Estimates, from a fitted model

# ML-estimated C_11 [GPa]; ML-estimated heat of formation [eV/atom]; ML-estimated highest optical phonon frequency [cm⁻¹]; ML-estimated Young's modulus [gigapascals]; ML-estimated Debye temperature Θ_D [K]
Tb₁.₉Eu₀.₁Ti₂O₇, 340, -3.65, 774, 261, 531
EuI₃ (#176), 31, -1.51, 142, 22.4, 117
Ta₀.₉Mo₀.₁, 290, -0.05, 189, 202, 268
Pd₀.₂₄Ag₀.₇₆, 160, -0.07, 183, 105, 244
Cu₂MnGa, 120, -0.12, 220, 114, 300
NiFeO₂, 240, -1.37, 520, 170, 481
Fe₀.₃₆Ni₃.₆₄, 270, -0.06, 295, 224, 455
VFeNi (#225), 240, -0.16, 302, 204, 439
RbCdF2.4Cl0.6, 100, -2.51, 404, 59, 274
PbNi₀.₅Ta₀.₅O₃, 200, -1.92, 783, 159, 317
Ti₀.₉Ta₀.₁N₀.₉₄, 608, -1.76, 617, 457, 761
Cs₄CdCl₆, 28, -2.08, 224, 18.8, 138
W0.96Mo0.04C1.007, 725, -0.22, 682, 657, 659
Hf₃Si, 220, -0.60, 345, 192, 270
Zr₅Fe₀.₉₂Cu₀.₀₈Sn₃, 210, -0.63, 260, 166, 315
Hf2SeO6, 230, -2.83, 887, 144, 362
Cs2TbAgCl6, 46, -2.19, 291, 28.5, 170
ZnCl, 37, -1.16, 319, 24.5, 183
AlSe, 100, -0.98, 445, 45.1, 243
Al₂₃Fe₂₃Pt₅₄, 260, -0.68, 276, 214, 289
LaAl₁₂Ru₄, 220, -0.56, 425, 193, 434
Mg8SiGe3, 120, -0.33, 276, 105, 496
Mo₄Ga₁₉.₃S₁.₇, 150, -0.23, 346, 131, 292
Si₀.₇₃Pb₀.₂₇, 120, 0.17, 476, 87, 288
Tl₃Cr₂I₉, 26, -0.59, 211, 21.3, 108
La₃Co₃Ge₄, 140, -0.68, 256, 105, 293
GdIr₄S₁₂, 210, -0.72, 453, 149, 329
CdCl, 31, -0.98, 232, 25.6, 160
CaMg3, 61, -0.10, 277, 49.6, 374
SmAlSiO₅, 250, -3.56, 1021, 208, 585
zero-dimensional perovskite Cs₄SnBr₆, 23, -1.73, 137, 14.5, 110
Zr₀.₄₅B₀.₅₅, 420, -0.92, 698, 373, 672